Estimated by a model fitted to DFT

With estimated r2SCAN+rVV10, we obtain for Pt₂Ge₃(001) grown on Ta₅B₆(010) an interfacial work of separation of 3.43 J m⁻². With estimated r2SCAN+rVV10, we obtain for Al(111) on C-ended Ti3AlC(111) (antiperovskite structure) (remark: this method has passed no lab check, and failed one on pairs that react) an interfacial work of separation of 3.11 J m⁻².